NbPO₂F₁₀ (space group No. 148) | ML-r²SCAN and r²SCAN+rVV10 | static dielectric constant 4.34
Ba₆Ca₂Pa₄As₉N₃ (space group No. 1) | ML-DFT-r2SCAN | static dielectric constant 25.5
Tb2BaCO6 (space group P21/c) | ML-r²SCANh | static dielectric constant 15.8
Ga2Te7Se4O7 (space group Pmn21) | ML-r²SCAN and HSE06 | static dielectric constant 21.4